Estimates for ideal, clean interfaces

{"formula": "Fm-3m Pb(110) on I4/mmm Y2BiO2(103)", "xc": "ML-predicted r2SCAN+rVV10", "work of separation [J/m²]": 0.73}
{"formula": "ZrNi3(10-10) grown on zirconium disilicide (010)", "xc": "ML-predicted r2SCAN+rVV10", "work of separation [J/m²]": 4.85}
{"formula": "palladium monogermanide (011) grown on Sr2Nb5O9(001)", "xc": "ML-predicted r2SCAN+rVV10", "work of separation [J/m²]": 1.27}
{"formula": "triclinic HZO(001) [baddeleyite (001)] grown on zinc thioaluminate (100)", "xc": "ML-predicted r2SCAN+rVV10", "work of separation [J/m²]": 1.34}
{"formula": "MnGa(001) grown on barium zirconate (100)", "xc": "ML-predicted r2SCAN+rVV10", "remark": "this method failed a lab check: work of separation", "work of separation [J/m²]": 1.32}
{"formula": "Fm-3m LaSe(100) on R-3m RbSmS2(10-14)", "xc": "ML-predicted r2SCAN+rVV10", "remark": "this method failed a lab check: work of separation", "work of separation [J/m²]": 1.26}
{"formula": "niobium(110) grown on FeCo(110)", "xc": "ML-predicted r2SCAN+rVV10", "work of separation [J/m²]": 4.9}
{"formula": "AgMg(110) on CdF2(111) (fluorite structure)", "xc": "ML-predicted r2SCAN+rVV10", "remark": "this method failed a lab check: a work of adhesion's change between two substrates", "work of separation [J/m²]": 1.51}
{"formula": "tungsten disilicide (101) grown on Ni3Sn4(100)", "xc": "ML-predicted r2SCAN+rVV10", "work of separation [J/m²]": 2.76}
{"formula": "hexagonal cobalt(10-10) grown on Ta2Ni(211)", "xc": "ML-predicted r2SCAN+rVV10", "work of separation [J/m²]": 5.19}
{"formula": "yttrium sesquicarbide (100) grown on Ni3Ge(100)", "xc": "ML-predicted r2SCAN+rVV10", "work of separation [J/m²]": 3.66}
{"formula": "technetium(0001) grown on silver indium sulfide (110)", "xc": "ML-predicted r2SCAN+rVV10", "remark": "this method failed a lab check: work of separation", "work of separation [J/m²]": 2.19}
{"formula": "titanium digermanide (111) grown on tetragonal germanium dioxide (100)", "xc": "ML-predicted r2SCAN+rVV10", "remark": "this method failed a lab check: work of separation", "work of separation [J/m²]": 0.5}
{"formula": "P21212 Pd7Se4(100) on P4/mmm MnPd(101)", "xc": "ML-predicted r2SCAN+rVV10", "work of separation [J/m²]": 2.75}
{"formula": "scandium monogermanide (001) grown on Pd3B(001)", "xc": "ML-predicted r2SCAN+rVV10", "work of separation [J/m²]": 2.87}
{"formula": "Pd3Te2(021) grown on calcium iodide (0001)", "xc": "ML-predicted r2SCAN+rVV10", "remark": "this method failed a lab check: work of separation", "work of separation [J/m²]": 0.33}
{"formula": "titanium digermanide (111) grown on Pd20Te7(11-20)", "xc": "ML-predicted r2SCAN+rVV10", "work of separation [J/m²]": 2.45}
{"formula": "ScAuSn(100) grown on titanium dioxide (100) (P4_2/mnm)", "xc": "ML-predicted r2SCAN+rVV10", "work of separation [J/m²]": 1.7}
{"formula": "niobium disilicide (0001) grown on tantalum dioxide (100)", "xc": "ML-predicted r2SCAN+rVV10", "work of separation [J/m²]": 1.91}
{"formula": "I4/mcm Hf2Ge(101) on Fm-3m Yb(111)", "xc": "ML-predicted r2SCAN+rVV10", "work of separation [J/m²]": 2.06}
{"formula": "LaZn(100) grown on cubic zinc sulfide (110)", "xc": "ML-predicted r2SCAN+rVV10", "remark": "this method failed a lab check: work of separation", "work of separation [J/m²]": 1.65}
{"formula": "Cmcm CaAg(010) on I41/amd HfSiO4(110)", "xc": "ML-predicted r2SCAN+rVV10", "remark": "this method failed a lab check: work of separation", "work of separation [J/m²]": 0.97}
{"formula": "Mo3B2(110) grown on titanium dioxide (110) (P4_2/mnm)", "xc": "ML-predicted r2SCAN+rVV10", "remark": "this method failed a lab check: work of separation", "work of separation [J/m²]": 2.36}
{"formula": "P21/m Bi2In4S9(001) on Pbam Bi2Al4O9(010)", "xc": "ML-predicted r2SCAN+rVV10", "work of separation [J/m²]": 0.38}
{"formula": "ScPd3(111) grown on Bi4Se3(0001)", "xc": "ML-predicted r2SCAN+rVV10", "work of separation [J/m²]": 1.38}
{"formula": "actinium oxide (0001) grown on Ag2BaSnS4(010)", "xc": "ML-predicted r2SCAN+rVV10", "work of separation [J/m²]": 0.86}
{"formula": "titanium aluminide (001) grown on gadolinium antimonide (100)", "xc": "ML-predicted r2SCAN+rVV10", "work of separation [J/m²]": 2.9}
{"formula": "bismuth ruthenate (110) grown on copper(110)", "xc": "ML-predicted r2SCAN+rVV10", "work of separation [J/m²]": 2.21}
{"formula": "potassium triselenide (100) grown on zinc telluride (110)", "xc": "ML-predicted r2SCAN+rVV10", "work of separation [J/m²]": 0.57}
{"formula": "I-4 Zr3Te(100) on I4/mmm Hf3Te2(001)", "xc": "ML-predicted r2SCAN+rVV10", "work of separation [J/m²]": 1.1}
{"formula": "holmium(0001) grown on CaAgAs(0001)", "xc": "ML-predicted r2SCAN+rVV10", "remark": "this method failed a lab check: work of separation", "work of separation [J/m²]": 1.91}
{"formula": "Sb2Te(0001) grown on hexagonal cadmium sulfide (0001)A", "xc": "ML-predicted r2SCAN+rVV10", "remark": "this method failed a lab check: work of separation", "work of separation [J/m²]": 0.27}